Estimated by a model fitted to DFT

With ML-estimated HSE06 hybrid DFT, we obtain for Be on Si's site next to interstitial N in 4H-SiC (P63mc) a binding energy (positive if they attract) (Be_Si(-1) + N_i(+1) → Be_Si–N_i(0)) of 2.85 eV.

With ML-predicted HSE06 hybrid DFT, we obtain for Ru hopping between interstitial positions in wurtzite BeO (P63mc, #186) (q = 0) a migration barrier of 1.08 eV.

With ML-estimated HSE06 hybrid DFT, we obtain for a Zn–Hf defect pair (Zn_Al–Hf_Al) in rhombohedral LaAlO3 (R-3c, #167) (remark: shallow levels aren't counted) a transition level above valence band (+1/0) of 0.53 eV.

With surrogate HSE06 hybrid DFT, we obtain for Ga migration by the interstitial mechanism in ZnO (P63mc) (wurtzite, charge +1) a migration barrier of 0.83 eV.

Calculations on a Ge–Al defect pair (Ge_Ti–Al_Ti) in rutile (TiO2) with surrogate HSE06 hybrid DFT yield a binding energy (positive if they attract) (Al_Ti(+1) + Ge_Ti(0) → Al_Ti–Ge_Ti(+1)) of 0.07 eV.

With ML-predicted HSE06 hybrid DFT, we obtain for Pd migration by the interstitial mechanism in ZrO2 (P21/c) (monoclinic, charge +1) a migration barrier of 2.8 eV.

Calculations on a Sn–Sn defect pair (Sn_Si–Sn_Si) in alpha-quartz SiO2 (P3221, #154) with ML-estimated HSE06 hybrid DFT yield a binding energy (positive if they attract) (between neutral defects) of -0.15 eV.

With surrogate r2SCAN meta-GGA, we obtain for Pd hopping between interstitial positions in polar orthorhombic HfO2 (Pca21, #29) (q = +1) a migration barrier of 1.69 eV.